Values estimated by a neural network (not first-principles results)

ML-r2SCAN run on Sc3NbN4 (P3m1) finished: formation energy per atom = -2.0 eV per atom
ML-r2SCAN run on monoclinic BiO8TaZr2 (P2/c, No. 13) finished: formation energy per atom = -3.0 eV per atom
ML-r2SCAN+U run on tetragonal In2Mn2O7 (I4_1/amd, No. 141) finished: formation energy per atom = -1.9 eV per atom
ML-r2SCAN run on rhombohedral Mo6S8Sc (R-3, No. 148) finished: formation energy per atom = -1.0 eV per atom
ML-r2SCAN run on monoclinic B2Ni2Sc (C2/c, No. 15) finished: formation energy per atom = -0.6 eV per atom
ML-r2SCAN run on triclinic Li2O14Sb2Te2Y (P-1, No. 2) finished: formation energy per atom = -1.7 eV per atom
ML-r2SCAN run on orthorhombic MnSi2Ta (Immm, No. 71) finished: formation energy per atom = -0.4 eV per atom
ML-r2SCAN run on SnNb3S6 (P63/mcm) finished: formation energy per atom = -1.2 eV per atom
ML-r2SCAN run on cubic Ni16Sc6Si7 (Fm-3m, No. 225) finished: formation energy per atom = -0.8 eV per atom
ML-r2SCAN+rVV10 run on trigonal Na2Pb2PoS5Sb2 (P-3m1, No. 164) finished: formation energy per atom = -0.7 eV per atom
ML-r2SCAN run on hexagonal CuLa3Sn (P6_3/mmc, No. 194) finished: formation energy per atom = -0.4 eV per atom
ML-r2SCAN run on tetragonal B2Ge3Mn5Sc2Zr2 (P4/mbm, No. 127) finished: formation energy per atom = -0.6 eV per atom
ML-r2SCAN+rVV10 run on orthorhombic ClCoTe (Pmmn, No. 59) finished: formation energy per atom = -0.4 eV per atom
ML-r2SCAN run on tetragonal Ag3AuIr4 (P4/mmm, No. 123) finished: formation energy per atom = 0.2 eV per atom
ML-r2SCAN run on rhombohedral CoCuNi3 (R3m, No. 160) finished: formation energy per atom = 0.0 eV per atom
ML-r2SCAN run on monoclinic AuIn3Zn2 (C2/m, No. 12) finished: formation energy per atom = -0.1 eV per atom